Machine-learning estimates, not calculations

formula & method & remark & result \\
\hline
orthorhombic SrSn (111)/cubic Mo (100) interface & estimated r²SCAN+rVV10 & - & work of interfacial separation 2.44 J/m2 \\
cubic Au (111)/cubic SnF3 (100) interface & estimated r²SCAN+rVV10 & this method failed a lab check: work of separation & work of interfacial separation 0.33 J/m2 \\
tetragonal HfGeO4 (001)/rhombohedral Tl2O (0001) interface & estimated r²SCAN+rVV10 & - & work of interfacial separation 0.32 J/m2 \\
Fd-3m MgSc2S4(110) on R3c BiAlO3(11-20) & estimated r²SCAN+rVV10 & - & work of interfacial separation 1.61 J/m2 \\
rhombohedral BiAlO3 (11-20)/orthorhombic LiB3O5 (100) interface & estimated r²SCAN+rVV10 & - & work of interfacial separation 1.77 J/m2 \\
orthorhombic PbCl2 (001)/tetragonal Bi2O2Te (101) interface & estimated r²SCAN+rVV10 & - & work of interfacial separation 0.31 J/m2 \\
tetragonal Mo5Si3 (100)/orthorhombic ZrSi (001) interface & estimated r²SCAN+rVV10 & - & work of interfacial separation 3.51 J/m2 \\
TiN (001) in contact with PbWO4 (101) (scheelite structure) & estimated r²SCAN+rVV10 & this method failed a lab check: a work of adhesion's change between two substrates & work of separation (WoS) 0.96 J/m2 \\